These calculated values have been blurred a little, so none is exact

crystal	symmetry	system	functional	remark	result
w-AlN	-	substitutional Zr on the Al site and the Ca_Al substitutional defect side by side	approximate HSE06	-	0/-1 thermodynamic level (from VBM) 5.68 eV
α-quartz SiO2	-	Si vacancy beside a missing O atom	approximate HSE06	-	0/-1 charge-state transition energy above the VBM 4.24 eV
polar orthorhombic HfO2	-	N at an O site beside N at an O site	approximate HSE06	N_O–N_O(+4) may not be converged	+4/+3 level relative to the VBM 1.65 eV
wurtzite GaN	-	F on N's site next to Mn on Ga's site	approximate HSE06	-	+1/-1 thermodynamic level (from VBM) 2.82 eV
monoclinic ZrO2	P21/c	nearest-neighbor pair of Ti on the Zr site and a Ga atom occupying a Zr site	approximate HSE06	-	(-1/-2) level measured from the valence band maximum 3.8 eV
corundum (Al2O3)	-	complex of Ti on the Al sublattice and one Zr atom in place of a host Al atom at nearest-neighbour separation	approximate HSE06	-	energy of the +2/+1 transition above the valence band top 3.55 eV
4H-SiC	P63mc	vanadium (V, which isn't a vacancy) on Si's site next to interstitial H	approximate DFT-HSE06	-	transition level above valence band (+2/+1) 0.45 eV
silicon	-	interstitial Mn	approximate HSE06	-	thermodynamic charge transition level (+1/0) from the valence band 1.17 eV
β-Si3N4	-	C on the Si sublattice directly beside Mg on the Si sublattice	approximate HSE06	the host may rearrange around C_Si–Mg_Si(+1)	ε(+1/0) above the valence band maximum 0.54 eV
ZrSiO4	I41/amd	O vacancy	approximate HSE06	-	transition level above valence band (+2/0) 3.23 eV